All values below are estimates from a machine-learned model of what the named method would give, not calculations or measurements. Some random noise has been added.

Going by ML-r2SCAN, the relaxed film-substrate work of separation for Ag(001) on W2C(111) (ζ-Fe2N structure) with F at an areal density of 14.3 nm^-2 trapped beneath the film (remark: not checked against measurements) should be 0.9 J/m².
Entry for Ta(110) on TiSi2(010) (C54 structure) with an amount of Mg equivalent to 0.62 ML trapped beneath the film (remark: not checked against measurements): ML-r2SCAN relaxed work of separation (impurity left on the energetically preferred surface) = 2.08 J/m2.
Q: What is the ML-r2SCAN impurity-modified work of separation for the interface between In(101) and Mo-ended SrMoO3(001) (cubic perovskite structure) containing 1.12 ML of Cr (remark: not checked against measurements)? A: 2.39 J/m².
[ML-r2SCAN] The interfacial work of separation for Fe(110) in contact with B-ended aluminium diboride-type TiB2(0001) across an interface containing 4.7 C atoms per square nanometre (remark: not checked against measurements) is about 4.4 J/m2.
If ML-r2SCAN is used for Sn(100) on NbN(001) (rock salt structure) with N impurities at 1.2e15 cm⁻² where the two meet (remark: not checked against measurements), the resulting relaxed work of separation is 0.0 J/m2.
